Properties predicted by machine learning for real and hypothetical materials

1. orthorhombic C4H4CuN4O6 [Pmna, #53], (100) slab, from the bulk band edges: ML-HSE06 IP 7.98 eV
2. Na2MgB6O11 [C2/c], (100) surface, from the bulk band edges: ML-r2SCAN IP 7.09 eV
3. cubic CdBe4Se5 [Im-3, #204], (110) slab, from the bulk band edges: ML-r2SCAN+rVV10 IP 5.90 eV
4. monoclinic Rb2TeS4 [P21/c, #14], (10-1) slab, from the bulk band edges: ML-HSE06 IP 5.00 eV
5. tetragonal FrNaF2 [P4/nmm, #129], (112) slab, from the bulk band edges: ML-r2SCAN IP 6.04 eV
6. orthorhombic Mg4HfN4 [Pnnm, #58], (010) slab, from the bulk band edges: ML-r2SCAN+rVV10 IP 4.26 eV
7. orthorhombic rubidium molybdate [Pnma, #62], (001) slab, from the bulk band edges: ML-HSE06 IP 6.94 eV
8. monoclinic YScO4 [C2/c, #15], (010) slab, from the bulk band edges: ML-r2SCAN IP 6.46 eV
9. monoclinic SrLa6Ti4Sb2O20 [C2/m, #12], (131) slab, from the bulk band edges: ML-r2SCAN+U IP 3.53 eV
10. cubic Zr3TiO8 [P-43m, #215], (100) slab, from the bulk band edges: ML-r2SCAN IP 7.76 eV
11. monoclinic Sr16PbSn7O32 [P2/m, #10], (001) slab, from the bulk band edges: ML-HSE06 IP 5.27 eV
12. La6Zn2O10(O2) [Cm], (110) surface, from the bulk band edges: ML-r2SCAN+U IP 4.74 eV
13. orthorhombic Ca3ZnO4 [Pmmm, #47], (001) slab, from the bulk band edges: ML-HSE06 IP 5.01 eV
14. rhombohedral Ag3Sc3ZrSe8 [R-3m, #166], (0001) slab, from the bulk band edges: ML-HSE06 IP 4.82 eV
15. triclinic BaRuF6 [P-1, #2], (1-11) slab, from the bulk band edges: ML-r2SCAN IP 6.63 eV
16. orthorhombic OsBeGe [Fdd2, #43], (100) slab, from the bulk band edges: ML-r2SCAN IP 4.55 eV
17. Sc2S3 [Fddd], (010) surface, from the bulk band edges: ML-HSE06 IP 6.15 eV
18. monoclinic CuAgB2As2SeS6 [Cm, #8], (001) slab, from the bulk band edges: ML-r2SCAN IP 5.09 eV
19. Mg3TeO6 [C2/c], (201) surface, from the bulk band edges: ML-r2SCAN IP 6.93 eV
20. monoclinic zirconium pyroarsenate [P21/c, #14], (010) slab, from the bulk band edges: ML-r2SCAN IP 9.14 eV
21. hexagonal strontium stannate [P63/mmc, #194], (10-10) slab, from the bulk band edges: ML-r2SCAN+U IP 5.40 eV
22. Mg2Ni3O8 [C2/m], (131) surface, from the bulk band edges: ML-HSE06 IP 7.99 eV
23. tetragonal BeZnSnGeP4 [I-4, #82], (310) slab, from the bulk band edges: ML-r2SCAN+rVV10 IP 5.42 eV
24. Li4Sn3S8 [R-3m], (10-11) surface, from the bulk band edges: ML-HSE06 IP 6.38 eV